Values estimated by a neural network for materials that may not exist.

With ML-r2SCAN with HSE06 band edges, we obtain for Sn-site Sb (SbSn) in stannite Cu2HgSnS4 (remark: further charges may be stable) a transition level above valence band (0/-1) of 0.81 eV. With ML-DD-RSH-CAM, we obtain for a Te vacancy (VTe) in Na4PdPtTe4 (space group Pmc21, orthorhombic) (remark: further charges may be stable) a transition level above valence band (0/-1) of 1.13 eV. Calculations on a Pa vacancy (VPa) in K4U3PaS4O8 (space group Im-3m, cubic) with ML-HSE06 (remark: further charges may be stable) yield a transition level above valence band (0/-1) of 0.79 eV. Calculations on a Ta vacancy (VTa) in Na5TaW4Se8S7 (space group Pc, monoclinic) with ML-DD-RSH-CAM (remark: further charges may be stable) yield a transition level above valence band (0/-1) of 1.13 eV. Calculations on Pm on Sr's site in BaSrZn2O2Se2 (space group P3m1) with ML-DD-RSH-CAM (remark: further charges may be stable; 4f levels left out) yield a transition level above valence band (0/-1) of 4.27 eV. With ML-DD-RSH-CAM, we obtain for S-site N (NS) in wurtz-stannite Cu2MgSiS4 (remark: further charges may be stable) a transition level above valence band (0/-1) of 1.61 eV. With ML-r2SCAN with HSE06 band edges, we obtain for Mn vacancy in RaCe2MnS5 (space group I4/mcm) (remark: further charges may be stable) a transition level above valence band (0/-1) of 0.80 eV. Calculations on a Li vacancy (VLi) in Cs2Li15Hf7Sc3O27 (space group P21, monoclinic) with ML-HSE06 (remark: further charges may be stable) yield a transition level above valence band (0/-1) of 0.75 eV. With ML-r2SCAN with HSE06 band edges, we obtain for Mg-site Co (CoMg) in MgGa2S4 (space group Fd-3m, cubic) (remark: further charges may be stable) a transition level above valence band (0/-1) of 2.59 eV. With ML-DD-RSH-CAM, we obtain for Mg-site Li (LiMg) in CaMgP2O7 (space group P-1, triclinic) (remark: further charges may be stable) a transition level above valence band (0/-1) of 2.55 eV. With ML-r2SCAN with HSE06 band edges, we obtain for In on Ge's site in Sr2Ge3O8 (space group C2/m) (remark: further charges may be stable) a transition level above valence band (0/-1) of 1.32 eV. Calculations on a Na vacancy (VNa) in NaAsGa4S8 (space group P2/c, monoclinic) with ML-DD-RSH-CAM (remark: further charges may be stable) yield a transition level above valence band (0/-1) of 0.60 eV. With ML-HSE06, we obtain for Ga-site Mg (MgGa) in Ag2Ga2Te3Se (space group C2, monoclinic) (remark: further charges may be stable) a transition level above valence band (0/-1) of 0.02 eV. With ML-r2SCAN with HSE06 band edges, we obtain for K on Ba's site in BaSiO3 (space group R-3m) (remark: further charges may be stable) a transition level above valence band (0/-1) of 0.88 eV. With ML-r2SCAN with HSE06 band edges, we obtain for Ba-site K (KBa) in double perovskite Ba2CaTeO6 (remark: further charges may be stable) a transition level above valence band (0/-1) of 0.83 eV. With ML-DD-RSH-CAM, we obtain for a S vacancy (VS) in MgCdTeS (space group R3m, rhombohedral) (remark: further charges may be stable) a transition level above valence band (0/-1) of 1.93 eV.